Estimates for ideal, clean interfaces

compound  method  ideal work of separation [J m⁻²]
R-3m PtCoO2(11-20) on Pmn21 WTe2(001)  ML-estimated r2SCAN+rVV10  0.97
LaGaO3(001) (Pnma) covered by MgAl2O4(110) (Fd-3m)  ML-estimated r2SCAN+rVV10  2.85